ML estimates for known or invented materials:

ML-HSE run on Mg2SiO4 [Pnma, orthorhombic] finished: static dielectric constant = 7.1
ML-r²SCAN run on KNa2PO2S2 [C2, monoclinic] finished: static dielectric constant = 6.7
ML-r2SCAN and r2SCAN+rVV10 run on CuInHfS3 [P21/m] finished: static dielectric constant = 32.7
ML-r²SCAN run on Ca3P3N7 [P2/c, monoclinic] finished: static dielectric constant = 16.6
ML-r2SCAN+U and HSE06 run on CrAl2O4 [C2/c] finished: static dielectric constant = 8.9
ML-r²SCAN run on Zn3(PO4)2 [P21/c, monoclinic] finished: static dielectric constant = 9.2
ML-r2SCAN and r2SCAN+rVV10 run on YAgP2S6 [P-31c, trigonal] finished: static dielectric constant = 9.6
ML-r2SCAN and HSE06 run on NiSb2O6 [P-31m, trigonal] finished: static dielectric constant = 9.7
ML-HSE run on Na2SrSnTe4 [I-42m, tetragonal] finished: static dielectric constant = 14.1
ML-r2SCAN and HSE06 run on MgZn2Cu9O12 [C222] finished: static dielectric constant = 9.4
ML-r²SCAN run on LaMg2H7 [P41212, tetragonal] finished: static dielectric constant = 17.1
ML-r2SCAN+D4 run on RhAsO3 [P21/c, monoclinic] finished: static dielectric constant = 9.6
ML-PBE0 run on Ba2HfOS3 [Pnnm, orthorhombic] finished: static dielectric constant = 19.7
ML-r2SCAN+U and PBEsol+U run on Ca2FeMo3O12 [C2/c] finished: static dielectric constant = 12.0
ML-r2SCAN and r2SCAN+rVV10 run on Rh2ZrS5 [R-3c, rhombohedral] finished: static dielectric constant = 23.9
ML-HSE run on RaGaLaO4 [Pca21] finished: static dielectric constant = 21.0